According to ML-r2SCAN meta-GGA, trigonal Ca2NiIr2 (space group P-3m1, no. 164) has an interband ε2 (5 eV) of 6.11.

At the ML-r2SCAN meta-GGA level, cubic ScNaZn4 (space group F-43m, no. 216) shows an interband ε2 (5 eV) of 6.28.

According to ML-r2SCAN meta-GGA, cubic Y4NiGa12 (space group Im-3m, no. 229) has an interband ε2 (5 eV) of 8.04.

At the ML-r2SCAN meta-GGA level, SrRu2Si2 (space group I4/mmm) shows an interband ε2 (5 eV) of 6.89.

At the ML-r2SCAN meta-GGA level, monoclinic Ti2V2CuW (space group P2/m, no. 10) shows an interband ε2 (5 eV) of 10.6.

At the ML-r2SCAN meta-GGA level, Cu6Ag (space group I4/mmm) shows an interband ε2 (5 eV) of 5.67.

According to ML-r2SCAN meta-GGA, CeRh2Sn2 (space group P4/nmm) has an interband ε2 (5 eV) of 7.51.

According to ML-r2SCAN meta-GGA, cubic Rh7Ir (space group Fm-3m, no. 225) has an interband ε2 (5 eV) of 4.04.

According to ML-r2SCAN meta-GGA, orthorhombic La3Ir5Si (space group Imma, no. 74) has an interband ε2 (5 eV) of 10.0.

According to ML-r2SCAN meta-GGA, orthorhombic Cu3AgAu4 (space group Pmma, no. 51) has an interband ε2 (5 eV) of 4.69.

According to ML-r2SCAN meta-GGA, hexagonal Nb2Cr5Ga2Te4AuS (space group P-6m2, no. 187) has an interband ε2 (5 eV) of 9.8.

At the ML-r2SCAN meta-GGA level, NiPd3 (space group P4/mmm) shows an interband ε2 (5 eV) of 5.00.

According to ML-r2SCAN meta-GGA, Sr2Ga4ZnSn3 (space group I4/mmm) has an interband ε2 (5 eV) of 4.88.

According to ML-r2SCAN meta-GGA, TiW4 (space group I4/mmm) has an interband ε2 (5 eV) of 21.4.

According to ML-r2SCAN meta-GGA, orthorhombic Y4PdSn8 (space group Pmm2, no. 25) has an interband ε2 (5 eV) of 7.61.

According to ML-r2SCAN meta-GGA, TiAg6Cu (space group P4/mmm) has an interband ε2 (5 eV) of 4.71.